Surrogate-model predictions

Compound  Functional  Remark  W_sep [J/m²]
cubic Cr3Si(100)/cubic Xe(110) interface  ML-estimated r2SCAN+rVV10  this method failed a lab check: work of separation  0.3
orthorhombic InI(111)/rhombohedral KPrTe2(10-14) interface  ML-estimated r2SCAN+rVV10  -  0.4
rhombohedral SnSb2Te4(0001)/hexagonal InGaO3(0001) interface  ML-estimated r2SCAN+rVV10  -  0.2
cubic NbN(100)/trigonal BeF2(10-11) interface  ML-estimated r2SCAN+rVV10  this method failed a lab check: work of separation  1.1
orthorhombic Ni2Ge(100)/orthorhombic BaPd(010) interface  ML-estimated r2SCAN+rVV10  -  1.6
orthorhombic Ti3B4(001)/cubic LaMg2(100) interface  ML-estimated r2SCAN+rVV10  -  2.1
hexagonal Cr2AlC(0001)/hexagonal AuSn(0001) interface  ML-estimated r2SCAN+rVV10  -  3.3
cubic Co(100)/triclinic Bi4O7(010) interface  ML-estimated r2SCAN+rVV10  this method failed a lab check: work of separation  1.2
Fm-3m HoN(100) on Cmcm CaSO4(010)  ML-estimated r2SCAN+rVV10  -  0.6
monoclinic MoTe2(001)/cubic ScN(100) interface  ML-estimated r2SCAN+rVV10  this method failed a lab check: work of separation  0.7
CoAl(110)/TiO2(001) (brookite structure) interface  ML-estimated r2SCAN+rVV10  this method failed a lab check: a work of adhesion's change between two substrates  1.5
TaN(11-20) [P-6m2]/tetragonal Sn(101) interface  ML-estimated r2SCAN+rVV10  -  2.6
monoclinic TaSb2(10-1)/hexagonal ZrB2(0001) interface  ML-estimated r2SCAN+rVV10  -  2.7
tetragonal ScPO4(100)/orthorhombic SrZnO2(001) interface  ML-estimated r2SCAN+rVV10  -  2
tetragonal Nb3B2(100)/orthorhombic Ba5Sb4(100) interface  ML-estimated r2SCAN+rVV10  this method failed a lab check: work of separation  2
tetragonal LaCuOSe(102)/cubic NaBr(100) interface  ML-estimated r2SCAN+rVV10  -  0.6
hexagonal ZrB2(11-20)/hexagonal TaS2(0001) interface  ML-estimated r2SCAN+rVV10  -  1.5
cubic HfC(100)/hexagonal LaZn5(10-10) interface  ML-estimated r2SCAN+rVV10  -  2.2
orthorhombic Fe3C(010)/tetragonal MnIr(101) interface  ML-estimated r2SCAN+rVV10  -  4.4
hexagonal PdTe(0001)/rhombohedral La4Ti3O12(0001) interface  ML-estimated r2SCAN+rVV10  this method failed a lab check: work of separation  0.8
P-3m1 PtTe2(0001) on P63mc AlN(11-20)  ML-estimated r2SCAN+rVV10  this method failed a lab check: work of separation  0.6
cubic YZn(110)/cubic LuRh2(100) interface  ML-estimated r2SCAN+rVV10  -  3.6
tetragonal TiAl(001)/cubic YbIn(111) interface  ML-estimated r2SCAN+rVV10  -  2.9
orthorhombic K2S3(010)/cubic MgTe2(100) interface  ML-estimated r2SCAN+rVV10  -  0.5
hexagonal Li3P(0001)/tetragonal TlInTe2(100) interface  ML-estimated r2SCAN+rVV10  -  0.3
tetragonal MoO2(101)/tetragonal CaGeN2(100) interface  ML-estimated r2SCAN+rVV10  this method failed a lab check: work of separation  2.5
P63/mmc TaS2(0001) on I-42d CuInSe2(101)  ML-estimated r2SCAN+rVV10  this method failed a lab check: work of separation  0.4
cubic Co2MnSi(111)/cubic ScAl3(111) interface  ML-estimated r2SCAN+rVV10  -  3.7
monoclinic Co2Al9(101)/cubic K(111) interface  ML-estimated r2SCAN+rVV10  -  0.9
rhombohedral PdCoO2(01-15)/orthorhombic GeS(100) interface  ML-estimated r2SCAN+rVV10  this method failed a lab check: work of separation  1.7
cubic LaZn(110)/cubic Cu3TaS4(100) interface  ML-estimated r2SCAN+rVV10  this method failed a lab check: work of separation  1.5
tetragonal PrSF(001)/cubic Ge(100) interface  ML-estimated r2SCAN+rVV10  -  0.9